{"compound": "CaEu(OH)2Br2", "space_group": "#156", "system": "(10-12) face", "method": "ML-DFT (r2SCAN)", "surface energy [J/m2]": 0.3}